At the ML-HSE06 hybrid DFT level, the Sm(IO3)3·2H2O(110) surface (P-1, No. 2) (from the bulk band edges) (remark: 4f levels left out) shows an ionization energy of 7.78 eV.
At the ML model of the study of adsorption in HSE06 (starting from r2SCAN's structures) level, the Hf4Sc3NbSi2C4(112) surface (Imm2, No. 44) shows a HSE06 adsorption energy of OH of -2.60 eV.
At the ML-r2SCAN meta-GGA level, Ta2Fe3Pt2Au2 (C2/m, No. 12) shows a bulk modulus of 200 GPa.
According to ML-r2SCAN meta-GGA, Ba2Sr2Sb2Pd3F3 (C2/m, No. 12) has a predicted VBM–CBM gap of 0.00 eV.
According to ML-r2SCAN with HSE06 band edges, a lutetium-on-niobium antisite in LuNbO4 (P2/c, No. 13) (in the growth that favours it most) (remark: further charges may be stable) has a formation energy (E_F = E_g/2) of 0.53 eV.
At the ML-r2SCAN with HSE06's shift level, amorphous Pb29In9Te62 (remark: a learned potential made the glass; this method failed a lab check) shows a predicted E_g (Tauc) of 0.81 eV.
At the ML-r2SCAN meta-GGA level, BaY2Ge3O10 (P21/m, No. 11) shows an electron effective mass m* of 0.48 m₀.
At the ML-r2SCAN+rVV10 level, the ordered Cs0.25K1.75Li2HfS4(010) surface (Cmmm, No. 65) shows a surface energy of 0.36 J/m^2.
At the ML-r2SCAN, without spin-orbit coupling, over all directions level, CaSc2O4 (Cmcm) shows an electron effective mass m* of 0.80 m₀.
At the ML-r2SCAN meta-GGA level, BeAl2O4 (R-3, No. 148) (at 300 K) shows a phonon thermal conductivity of the isotopically pure crystal of 29.6 W m-1 K-1.
According to ML-r2SCAN meta-GGA, Ce4Cu4O11F2 (C2221, No. 20) has a m_h* of 2.24 m₀.
At the ML-r2SCAN with HSE06 band edges level, CuS2 on top of ZnSe(001) (remark: this method failed a lab check) shows an n-type Schottky barrier height of 1.59 eV.